Output of a DFT surrogate for materials that may not exist (not calculations):

Formula; Symmetry; Method; Average phonon frequency [cm⁻¹]
Nb3P6IrO24; R3, No. 146; ML-r²SCAN; 500